Estimates, from a fitted model

Columns: ML-estimated formation enthalpy [eV/atom]; ML-estimated thermal conductivity [W/(m K)]; ML-estimated Knoop hardness [GPa]; ML-estimated Debye temperature [kelvin]
Ag0.65Tb0.135Bi0.315I2 [R-3m] = -0.55 0.240 0.79 109
ErS4Ta [C2/c] = -1.59 1.74 2.71 251
BBe3H16KLi6 = -0.33 3.22 2.86 595
AlCeCu2 = -0.33 15.5 4.75 248
Cs2Ni6O15Pd3Zr = -1.37 3.12 8.1 349
F4GaNO8S2 = -1.51 1.40 1.75 264
Eu0.95Ba0.05O = -3.14 2.16 5.3 339
N8SZr5 = -1.56 7.2 13.3 529
AsCrO3 = -1.85 4.18 7.9 445
Rh6.94Co0.06Sn = -0.13 52 2.56 403
LiAl(GeS3)2 = -0.88 1.81 3.40 302
Ag2Cu = 0.04 334 1.73 251
CuSbTl = -0.02 13.3 1.92 174
Gd4O9Tl2 = -2.83 2.71 6.3 314
CrK2S4 = -1.01 1.43 1.26 208
Te0.1BiS0.9I = -0.39 0.65 0.75 135
Er2EuH8 = -0.65 4.48 5.0 376
H4LiTb = -0.59 3.89 4.04 485
Pb2Zn11 = 0.01 31.8 1.97 213
HfRu8 = -0.13 33.5 4.76 428
CGe3O5 [Pnma] = -1.57 4.30 6.7 342
Co21Pt8 = -0.10 68 1.93 358
Co5O = -0.30 21.3 3.40 385
Ge0.75Sn0.25 = 0.02 8.3 5.0 304
Mn3S5 = -0.78 2.81 3.85 341
CO4Pr4 = -2.91 2.02 7.5 337
ClFe4NdO7 = -2.07 3.82 5.3 409
N2Ti = -1.07 31.1 23.0 904
BaMnN3 = -0.51 3.48 4.89 336
Ca0.29La2.71Te4 [I-43d] = -1.81 0.79 2.36 200
V5O6 = -2.43 7.9 12.4 597
B2O5RbY = -3.03 2.32 6.0 374